Surrogate-model predictions

A complex of one Re atom in place of a host Mo atom and Na at an interstitial site at nearest-neighbour separation in bulk 2H-MoS2 was studied in surrogate HSE06, where its charge-conserving binding energy for Re_Mo(+1) + Na_i(+1) → Re_Mo–Na_i(+2) equals -0.52 eV.